A fitted model's guesses for known or invented materials (not simulated directly)

Gd2Bi3Rh3O13 in P21/c / ML-DFT-r2SCAN / bulk modulus: 160 GPa